## C2Mo7 [I4/mmm]
ML-r²SCAN results
predicted band gap: 0.0 eV